# Estimates from a network trained on simulations for materials that may not exist

ML-r2SCAN with hybrid band edges run on amorphous AlNbO4 on monolayer WS2 (remark: a learned potential made the glass; this method failed a lab check) finished: electron barrier = 0.5 eV
ML-r2SCAN+rVV10 run on tantalum (110) bonded to N-terminated tungsten carbide-structured tantalum nitride (10−12) (remark: this method failed a lab check) finished: work of separation = 4.3 J/m²
ML-HSE06 + SOC run on In0.25Ga0.75P0.9375Sb0.0625/Al0.5Ga0.5As0.6875P0.3125 on GaAs(110) (remark: this method failed a lab check) finished: hole barrier from the first layer into the second = 0.1 eV
ML-r2SCAN meta-GGA run on amorphous B58Si42 oxynitride with 45% N (remark: a learned potential made the glass) finished: static dielectric constant = 4.7
ML-r2SCAN with HSE06's shift run on melt-quenched amorphous Ti0.39Sc0.13Te0.1Se0.38 (remark: a learned potential made the glass; this method failed a lab check) finished: predicted Tauc gap = 2.2 eV
ML-r2SCAN meta-GGA run on amorphous SiO2/HfO2 with an oxide layer of 50% Pm and 50% Sm, at 3.6×10¹⁴ cations/cm² (remark: a learned potential made the glass; this method failed a lab check; the HfO2 is largely crystalline) finished: threshold shift = -0.53 V
ML-r2SCAN with HSE06 band edges run on Mg2Y2O5 (P-1), V on Y's site, in the growth that favours it most (remark: further charges may be stable) finished: formation energy with Fermi level in mid gap = 0.9 eV
ML-HSE06 hybrid DFT run on B2 K1 Mg9 O21 Ta4 (I222) finished: electronic permittivity = 3.6